# Approximate values from a learned model (not first-principles results)

Calculations on TiZn2 on AlN(10-10) with ML-r²SCAN yield an interface energy of 1.73 J/m².
Calculations on Sn on GaN(10-10) with ML-r²SCAN yield an interface energy of 1.30 J/m².
With ML-r²SCAN, we obtain for Si(001) with an YCu2 overlayer an interface energy of -0.35 J/m².
Calculations on AlGaAs2(110) with a RuB2 overlayer with ML-r²SCAN yield an interface energy of 1.37 J/m².
Calculations on Cd2SeTe(001) with a Lu3Si5 overlayer with ML-r²SCAN yield an interface energy of -0.30 J/m².
Calculations on InGaP2(001) with a TiIr overlayer with ML-r²SCAN yield an interface energy of 0.41 J/m².
Calculations on InP(001) with a W overlayer with ML-r²SCAN yield an interface energy of 1.33 J/m².
With ML-r²SCAN, we obtain for Si(001) with a TiIr overlayer, with interfacial Sr an interface energy of 0.43 J/m².